Machine-learning estimates, not calculations

ML-r2SCAN+rVV10 gives a film of W2C(111) on TaB2(10-12) a separation work of 4.65 J/m2.

ML-r2SCAN+rVV10 predicts that Fm-3m K2Se(111) on Fm-3m Li2S(111) has a separation work of 0.31 J/m2.

ML-r2SCAN+rVV10 gives Sr(111) on AlN(11−20) (wurtzite structure) (remark: this method failed its lab check) an ideal work of separation (W_sep) of 1.39 J/m2.

ML-r2SCAN+rVV10 predicts that Fm-3m ZrN(100) on C2/m ZnV2O6(201) (remark: this method failed a lab check: work of separation) has a separation work of 2.35 J/m2.